- a-Nb0.9Ti0.1O2.45/Ge stack: ML-r2SCAN with hybrid band edges (remark: a learned potential made the glass; this method failed a lab check) CBO (barrier for electrons) 1.02 eV
- IrLa4Se3 (space group Cmmm): ML-r2SCAN+rVV10 plasma frequency 2.38 eV